amorphous Si58Ni21B21 by ML-r²SCAN (remark: a learned potential made the glass) -> formation energy 0.1 eV/atom
amorphous SiO2-ZnO-B2O3 (molar ratio 50.3:45:4.7) by ML-r2SCAN+rVV10 (remark: a learned potential made the glass) -> formation energy -2.4 eV/atom
TiP/AlGaN2 (0001) by ML-r2SCAN with HSE06 band edges (remark: this method failed a lab check) -> Schottky barrier height for electrons 1.5 eV
PbSnO3/CaHfxTi1−xO3 (x = 0.25) heterostructure on a (001) LaInO3 substrate by an ML model of a dielectric-dependent hybrid + spin-orbit coupling (remark: this method failed a lab check) -> conduction band offset of CaHf0.25Ti0.75O3 with respect to PbSnO3 0.2 eV